ML-r2SCAN+rVV10 gives Si26.1Al11.2O50.2N12.5 glass (remark: a learned potential made the glass) a Young's modulus of 115 GPa.
ML-r2SCAN+rVV10 gives tetragonal AuBiCl4 in No. 91 a G of 4.5 GPa.
ML-r2SCAN+rVV10 predicts that monoclinic K3NpTe6Y2 in No. 12 has a formation energy from the elements of -1.6 eV/atom.
ML-r2SCAN+rVV10 with HSE06 band edges predicts that Al(111) [Fm-3m] on top of ScNbO4(010) [P2/c], coincidence cell 4 (remark: this method failed a lab check) has a Schottky barrier Φn of 0.6 eV.